glassy Si4Se5S by an ML model of a learned potential → density 2.86 g/cm³
Si2InZn (space group Pmmn, orthorhombic) by ML-r2SCAN meta-GGA → shear modulus 35.8 GPa
AgCuSe3 (space group C2/c), (110) surface by ML-r2SCAN meta-GGA → adsorption energy of H2O by r2SCAN -0.25 eV
SrCo3Rh3As4 (space group P-6m2) by ML-r2SCAN meta-GGA → plasma frequency 2.15 eV
GeCuZn (space group Cmcm, orthorhombic), (001) facet by ML-r2SCAN meta-GGA → surface energy 0.79 J/m²
Sc3GaB (space group Pm-3m) by ML-r2SCAN meta-GGA → bulk modulus 85 GPa
LiNbSiO5 (space group P21/c, monoclinic) by ML-r2SCAN meta-GGA → electron effective mass 2.20 electron masses
dizinc titanate (Zn2TiO4) (space group Cmmm, orthorhombic), Ti_{Zn} defect by ML-HSE06 hybrid DFT (remark: further charges may be stable) → transition level above valence band (+1/0) 3.33 eV
Pd (space group Fm-3m), dilute Mg solute by ML-r2SCAN meta-GGA → heat of solution from its element -2.21 eV
glassy magnesium tantalum silicon oxide (Ta/(Mg+Ta+Si) = 0.34, Si/(Mg+Ta+Si) = 0.31) by ML-r2SCAN meta-GGA (remark: a learned potential made the glass) → estimated gap with tail states 3.94 eV
barium tetragermanate (BaGe4O9) (space group P321, trigonal), Sb_{Ge} defect, in the growth that favours it most by ML-r2SCAN with HSE06 band edges (remark: further charges may be stable) → formation energy with Fermi level in mid gap -0.34 eV
Nb3In in contact with Ga2AsP (110) by ML-r2SCAN meta-GGA → interface energy 0.45 J/m²